Estimated by a model fitted to DFT

| Crystal | Functional | Remark | Work of separation [J/m^2] |
|---|---|---|---|
| P-3m1 Ta2C(10-10) on P63/mmc LiNbO2(0001) | ML-estimated r2SCAN+rVV10 | this method failed a lab check: work of separation | 1.5 |
| BaCl2(001) on top of RbYS2(10-14) | ML-estimated r2SCAN+rVV10 | - | 0.46 |